Predictions of a model fitted to DFT for known or invented materials (not calculations)

Within ML-r2SCAN + SOC, KH2PO2 (potassium phosphinate) (space group #15) is found to have a coefficient α of the SOC-induced valence-band spin splitting of 0.000 eV Å.

Ag5Au (space group #8) was studied in ML-DFT-r2SCAN, where its best-axis ρλ equals 9 ×10⁻¹⁶ Ω m².

Within ML-r2SCAN+rVV10 with HSE06 band edges, TaN (10-10) (P-6m2)/cubic Li2Te (111) (remark: this method failed a lab check) is found to have a Schottky barrier to the valence band of 0.0 eV.

Li4MnIrO6 (space group C2) was studied in ML-r2SCAN+U, where its T_ord (mean field) equals 106 K.

a tetragonal Bi2O2Te (103)/PuBr3-type DyCl3 (010) junction was studied in ML-r2SCAN+rVV10, where its potential step due to the interface dipole equals 0.1 eV.

Te4Pd6SeS3 (space group #12) was studied in ML-DFT-r2SCAN, where its average interband dielectric loss factor ε″ over the 800–2500 nm band equals 41.

Within ML-r2SCAN+rVV10, Ga26MnThAsTe18S2 (space group #1) is found to have a Young's modulus of elasticity of 60 GPa.

Within ML-DFT-r2SCAN, CrScNb10Te16 (space group #6) is found to have a ferromagnetic stabilization energy relative to the lowest competing magnetic order of -2 meV per magnetic atom.

Rb2NaYBr6 (space group #26) was studied in ML-r2SCAN+rVV10, where its A^U equals 0.3.

Within ML-DFT-r2SCAN, SrSc2Co3 (space group P4/mmm) is found to have a best-axis ρλ of 15 ×10⁻¹⁶ Ω m².

Within ML-DFT-r2SCAN, ZnCu4Ni6Pd12Au3 (space group #1) is found to have a R at λ = 450 nm of 59 %.

Ba3TeO6 (space group P21/c) was studied in ML-DFT-r2SCAN, where its longitudinal sound velocity equals 4.8 km s⁻¹.